Rough figures, taken from calculations and perturbed at random.

Density functional theory with approximate hybrid DFT (HSE06) puts the (-2/-4) CTL below the CBM for the complex formed by C incorporated on the Al sublattice and C incorporated on the Al sublattice (C<sub>Al</sub>–C<sub>Al</sub>) in α-Al<sub>2</sub>O<sub>3</sub> (remark: C_Al–C_Al(-4) may not be converged) at 2.6 eV.
The approximate r2SCAN+rVV10 with HSE06 band edges data give the conduction-band edge of CdSe above that of Sr<sub>2</sub>ZnN<sub>2</sub> for P63mc CdSe(11-20) on I4/mmm Sr2ZnN2(110) as -0.39 eV.
Turning to C substituting for Ge or Si at the Si<sub>0.75</sub>Ge<sub>0.25</sub>/Si(001) heterointerface (1.69×10¹⁴ per cm²) (remark: the alloy is an ordered stand-in), the approximate DFT (r2SCAN) energy change on moving the impurity from bulk silicon to the interface amounts to -0.06 eV.
Approximate r2SCAN+rVV10 with HSE06 band edges predicts the conduction-band edge of LaSeF above that of DyCl<sub>3</sub> for the hexagonal LaSeF(0001)/PuBr3-type DyCl<sub>3</sub>(010) heterojunction (remark: 4f levels left out) to be 1.8 eV.
The approximate r2SCAN with HSE06 band edges value of the Schottky barrier height for holes for the W/BAs(110) interface (remark: this method failed a lab check: a barrier's change between two contacts on one III–V crystal; this method failed a lab check: a barrier's change between two nitrides or other such compounds on Si or Ge) is 0.34 eV.
[approximate DFT (r2SCAN)] The dopant energy at the interface relative to that in bulk In<sub>0.5</sub>Ga<sub>0.5</sub>As for Mn in place of Al, Ga or In at the interface of In0.5Al0.5As on In0.5Ga0.5As(001) (1.44×10¹⁴ per cm²) is about 0.0 eV.
If approximate r2SCAN+rVV10 with HSE06 band edges is used for the rhombohedral YOF(0001)/tetragonal YPO<sub>4</sub>(110) heterojunction, the resulting valence-band edge of YOF above that of YPO<sub>4</sub> is about 0.76 eV.
When Ge on Y's site next to a vacancy of O in cubic Y2O3 (Ia-3) is treated with approximate DFT (r2SCAN), the relative energy of the most stable configuration found at 4.49 Å separation (q = +3, closest pair set to zero) is about 1.0 eV.
Within approximate hybrid DFT (HSE06), the pairing energy (positive = bound) for n-type limit, E<sub>F</sub> = E<sub>c</sub> for Si on Ga's site next to a vacancy of Ga in β-Ga2O3 (C2/m) (remark: Si_Ga–v_Ga can rearrange into a lower defect; v_Ga can rearrange into a lower defect) comes to 1.3 eV.
The approximate r2SCAN+rVV10 with HSE06 band edges prediction for the valence-band edge of CdS above that of KPrS<sub>2</sub> of the cubic CdS(110)/rhombohedral KPrS<sub>2</sub>(10-14) heterojunction (remark: 4f levels left out) is about 0.28 eV.
We consider Mo<sub>x</sub>W<sub>1−x</sub>S<sub>2</sub> (x = 0.25)/WS<sub>2</sub> bilayer, for which the approximate r2SCAN+rVV10 with HSE06 band edges conduction-band edge of Mo<sub>0.25</sub>W<sub>0.75</sub>S<sub>2</sub> above that of WS<sub>2</sub> is about 0.07 eV.
In this work, the Schottky barrier height for electrons for a rhombohedral Ni<sub>3</sub>Se<sub>2</sub>(10-11)/rhombohedral InF<sub>3</sub>(11-20) stack (remark: this method failed a lab check: a barrier's change between two metals on one substrate) at the approximate r2SCAN+rVV10 with HSE06 band edges level is 0.46 eV.
The short answer is that the approximate r2SCAN+rVV10 with HSE06 band edges conduction-band edge of GdScO<sub>3</sub> above that of KZnF<sub>3</sub> for Pnma GdScO3(001) on Pm-3m KZnF3(110) (remark: 4f levels left out) is 1.79 eV.
Note on Mo<sub>x</sub>W<sub>1−x</sub>Te<sub>2</sub> (x = 0.75)/WTeSe bilayer: conduction-band edge of Mo<sub>0.75</sub>W<sub>0.25</sub>Te<sub>2</sub> above that of WTeSe with approximate r2SCAN+rVV10 with HSE06 band edges is about -0.14 eV.
The short answer is that the approximate DFT (r2SCAN) ΔE (substituting for Si in Si atomic layer 7, with respect to the main interfacial site) for Te in place of Si at the interface of GaP on Si(001) (1.69×10¹⁴ per cm²) is about 0.19 eV.
